Learned estimates of DFT results for known or invented materials (not simulated directly)

- amorphous Al64Si20Ti16 oxide: an ML model of a learned potential density 2.93 g/cm^3
- BeMoO4 [Pmma]: ML-r²SCAN0 (remark: without LO-TO splitting) maximum zone-center phonon frequency (no LO-TO splitting) 1087 cm-1
- rhombohedral RbYS2(10-11) on orthorhombic rubidium tetrachlorozincate (001), fit 2: ML-r²SCAN+rVV10 with HSE06 band edges valence band offset of the film with respect to the substrate 2.33 eV
- Ca3As2F [C2/c, no. 15]: ML-r²SCAN+rVV10 average electron effective mass 1.28 m₀
- a-Nb₂₄.₉La₅.₁O₇₀: ML-r2SCAN meta-GGA (remark: a learned potential made the glass) ε_s 23.4
- K3Cu4ReClF16 [P21]: ML-r2SCAN meta-GGA hole effective mass m_h* 14.3 m₀
- MgVAsPO6 [P2/c]: ML-GW (G0W0 from r²SCAN) estimated bandgap energy 3.56 eV
- orthorhombic potassium niobate (010) on tetragonal bismuth oxyiodide (001): ML-r²SCAN+rVV10 with HSE06 band edges valence band offset of the film with respect to the substrate -0.63 eV
- Li3OF [Pm-3m]: ML-r2SCAN meta-GGA shear modulus 65 GPa
- HfBeNd2O6 [P2_1/c, no. 14]: ML-r2SCAN meta-GGA isotopically pure average lattice thermal conductivity at 300 K (r2SCAN, BTE) 3.8 W/(m·K)
- WAl31O48 [R3, no. 146]: ML-r2SCAN meta-GGA estimated bandgap energy 2.06 eV
- amorphous Si0.74Ti0.22Al0.04O1.98: ML-r2SCAN meta-GGA (remark: a learned potential made the glass) per-atom formation energy -2.95 eV/atom
- ZnB4O7 (1 0 1) [Pnma, no. 62]: ML-r2SCAN meta-GGA ionization potential 7.24 eV
- cubic strontium fluoride (111) on orthorhombic Na3AgO2(112): ML-r²SCAN+rVV10 with HSE06 band edges valence band offset of the film with respect to the substrate -5.47 eV
- hexagonal aluminum nitride (10-10)/orthorhombic calcium orthostannate (101) interface: ML-r²SCAN+rVV10 (remark: this method failed a lab check) work of separation 1.97 J m⁻²
- HfZnP2 [Pna2_1, no. 33]: ML-HSE06 hybrid DFT estimated bandgap energy 1.65 eV
- Np2PaK3O9 [C2, no. 5]: ML-HSE06 hybrid DFT estimated bandgap energy 3.00 eV
- ReHo3O7 [C222_1, no. 20]: ML-r2SCAN meta-GGA shear modulus 83 GPa
- cubic rubidium calcium fluoride (100)/orthorhombic indium(I) iodide (001) interface, fit 2: ML-r²SCAN+rVV10 (remark: this method failed a lab check) work of separation 0.35 J m⁻²
- Ru4TaSc4Zr7 [C2/m, no. 12]: ML-r2SCAN meta-GGA Drude plasma energy ħΩ_p 2.46 eV
- Ni(001) on Mo-ended Mo3Si(001) (A15 structure): ML-r²SCAN+rVV10 (remark: this method failed a lab check) work of separation 4.45 J m⁻²
- Fm-3m CaO(100) on P-3m1 MgO2H2(0001): ML-r²SCAN+rVV10 with HSE06 band edges valence band offset of the film with respect to the substrate 1.25 eV
- OsLiRb3O4 [C2/c, no. 15]: ML-r2SCAN meta-GGA hole effective mass m_h* 37 m₀
- Nd4SiS3 [C2/m]: ML-r²SCAN+rVV10 bulk modulus B 83 GPa